{"compound": "ZrC(100)–1L SnO interface", "method": "ML-r2SCAN+rVV10", "Wad (unrelaxed) [J/m²]": 0.57}
{"compound": "amorphous Ge26Ga14Te60", "method": "ML-r2SCAN+rVV10", "remark": "a learned potential made the glass", "Young's modulus E [GPa]": 25.6}
{"compound": "KZnCO3F", "space_group": "P-6c2, no. 188", "system": "at a temperature of 300 K", "method": "ML-r2SCAN", "lattice thermal conductivity κ_pure of isotopically pure material [W m-1 K-1]": 1.38}
{"compound": "β-Mn-type Mo3Al2C(110) on top of cubic Y2O3(110)", "method": "ML-r2SCAN+rVV10", "remark": "this method failed a lab check", "W_sep [J/m²]": 1.93}
{"compound": "LaAlxY1−xO3 (x = 0.25)/Ca0.5Pb0.5Sn0.75Ge0.25O3 heterojunction grown on SrTiO3(001)", "method": "an ML model of a dielectric-dependent hybrid + spin-orbit coupling", "remark": "this method failed a lab check", "VBO (LaAl0.25Y0.75O3 relative to Ca0.5Pb0.5Sn0.75Ge0.25O3) [eV]": -0.68}
{"compound": "Co6V5Ta5B6", "space_group": "Immm, no. 71", "method": "ML-r2SCAN", "modulus of rigidity [GPa]": 168}
{"compound": "Sc2BaS4", "space_group": "Imma, no. 74", "method": "ML-HSE06", "estimated electronic band gap [eV]": 2.08}
{"compound": "cubic Co2MnSi(111) on top of tetragonal HgI2(001)", "method": "ML-r2SCAN+rVV10", "remark": "this method failed a lab check", "W_sep [J/m²]": 1.51}
{"compound": "δ-Ni2Si(001)/tetragonal CuInS2(101)", "method": "ML-r2SCAN+rVV10 with HSE06 band edges", "remark": "this method failed a lab check", "n-type Schottky barrier [eV]": 0.30}
{"compound": "BiInTi5Mg", "space_group": "Pm, no. 6", "method": "ML-r2SCAN", "K0 [GPa]": 91}
{"compound": "HfSi2 contact to CdS(0001)", "method": "ML-r2SCAN", "interfacial energy per unit area (γ_int) [J/m²]": -0.77}
{"compound": "In2Ba3Si2", "space_group": "Imma, no. 74", "system": "(103) slab", "method": "ML-r2SCAN", "E_vac − EF [eV]": 2.63}
{"compound": "W2NaSbO8", "space_group": "P-1, no. 2", "method": "ML-r2SCAN+rVV10", "heat of formation [eV per atom]": -2.15}
{"compound": "a-Hf–Si–O–N (27.9 at.% Hf, 9.8 at.% Si, 36.1 at.% O and 26.2 at.% N)", "method": "ML-r2SCAN with HSE06's shift", "remark": "a learned potential made the glass; this method failed a lab check", "estimated optical gap E_opt from Tauc extrapolation [eV]": 3.69}
{"compound": "Al2Li7", "space_group": "Cmmm, no. 65", "method": "ML-r2SCAN", "estimated electronic band gap [eV]": 0.00}
{"compound": "Fe5Ni4Te10Pd6", "space_group": "P21/m, no. 11", "system": "(001) slab", "method": "ML-PBEsol", "E_vac − EF [eV]": 4.65}
{"compound": "Fe3CuTa2", "space_group": "P63/mmc, no. 194", "method": "ML-r2SCAN", "heat of formation [eV per atom]": -0.02}
{"compound": "W4Ta2Hf", "space_group": "C2/m, no. 12", "system": "(201) slab", "method": "an ML model of the study of adsorption in HSE06+D4 (starting from r2SCAN's structures)", "ΔE_ads(CH3) at the HSE06-D4 level [eV]": -0.50}
{"compound": "AlF3(01−12) with a Pb(111) overlayer", "method": "ML-r2SCAN+rVV10", "remark": "this method failed a lab check", "W_sep [J/m²]": 0.24}
{"compound": "PbTi15O32", "space_group": "P-4m2", "method": "ML-r2SCAN", "conduction-band effective mass [mₑ]": 1.48}
{"compound": "β-Al0.25In0.25Ga1.5O3/β-Al1.25In0.5Ga0.25O3 heterojunction grown on β-AlIn0.5Ga0.5O3(001)", "method": "an ML model of a dielectric-dependent hybrid + spin-orbit coupling", "remark": "this method failed a lab check", "VBO (β-Al0.25In0.25Ga1.5O3 relative to β-Al1.25In0.5Ga0.25O3) [eV]": 0.20}
{"compound": "film of La3Au on a-ZrO2", "method": "ML-r2SCAN", "remark": "a learned potential made the glass", "W_sep (unrelaxed) [J/m²]": 3.77}
{"compound": "hexagonal Li3P(0001) on top of fcc Cu(111), lattice match 3", "method": "ML-r2SCAN+rVV10", "remark": "this method failed a lab check", "W_sep [J/m²]": 1.37}
{"compound": "Sn2As2TeSe4", "space_group": "P-3m1", "method": "ML-HSE06+D3", "estimated electronic band gap [eV]": 0.37}